Calculated results with some random noise added

## wurtzite GaN, single Li interstitial with the Li_Ga substitutional defect as its nearest neighbour
approximate HSE06 results
fixed-charge binding energy for Li_Ga(0) + Li_i(+1) → Li_Ga–Li_i(+1): 0.88 eV

## wurtzite AlN (space group P63mc), vacancy on the N site beside an Al vacancy
approximate HSE06 results
remark: v_Al can rearrange into a lower defect
charge-conserving binding energy for v_Al(+1) + v_N(+2) → v_Al–v_N(+3): 2.38 eV

## bulk 2H-WSe2, V_Se vacancy beside the Se vacancy
approximate HSE06 results
complex binding energy, v_Se(-1) + v_Se(0) → v_Se–v_Se(-1): 0.45 eV

## cubic Y2O3 (space group Ia-3), Al in place of one Y atom next to a Ge atom occupying an Y site
approximate HSE06 results
pair binding energy for a Fermi level at mid-gap: 0.45 eV

## B4 ZnO, Cu_Zn-N_O complex
approximate HSE06 results
binding energy with the Fermi level at the conduction band's bottom: 0.51 eV

## sinoite (Si2N2O), complex of O replacing a N atom and a V_Si vacancy
approximate HSE06 results
remark: O_N–v_Si can rearrange into a lower defect; v_Si can rearrange into a lower defect
binding energy of the pair in charge state +1: 1.45 eV

## zircon, ZrSiO4, nearest-neighbor pair of a H atom at an interstitial site and a missing Zr atom
approximate HSE06 results
remark: v_Zr(-4) may not be converged
energy released by the reaction v_Zr(-4) + H_i(+1) → v_Zr–H_i(-3): 2.53 eV

## c-In2O3, Sn on the In site beside Ga in place of one In atom
approximate HSE06 results
binding energy for all-neutral constituents: 0.08 eV

## monoclinic ZrO2, nearest-neighbor pair of substitutional aluminum on the zirconium sublattice and aluminum in place of one zirconium atom
approximate HSE06 results
reaction energy gain for Al_Zr(-1) + Al_Zr(-1) → Al_Zr–Al_Zr(-2): 0.25 eV

## B1 MgO, Ti-on-Mg substitution and the Mg vacancy on neighbouring sites
approximate HSE06 results
energy released by the reaction Ti_Mg(+2) + v_Mg(-1) → Ti_Mg–v_Mg(+1): 1.15 eV

## α-Al2O3, complex of Si at an Al site and Zn replacing an Al atom
approximate HSE06 results
binding energy associated with Si_Al(+1) + Zn_Al(-1) → Si_Al–Zn_Al(0): 0.66 eV

## zinc-blende ZnTe, complex of substitutional N on the Te sublattice and N on the Te site
approximate HSE06 results
remark: the host may rearrange around N_Te–N_Te(+2)
defect-pair binding energy for N_Te(-1) + N_Te(-1) + 4 h⁺ → N_Te–N_Te(+2): 1.73 eV